Estimates, from a fitted model

# ML-estimated fundamental band gap [electronvolts]; ML-estimated bulk modulus B [GPa]
Ti5As4O20: 3.43 70
PtNiCuZrS₆: 0.66 76
K₃Pr₃S₁₆As₄: 2.36 25.0
N₅P₂.₄₁Sb₀.₅₉: 3.36 105
BCl₂.₄F₀.₆: 6.58 5.6
BaGdLiSe3: 2.68 43.5
Bi1.46Sb0.54YO4Cl: 2.17 76
LiAlBa₄O₆: 4.76 81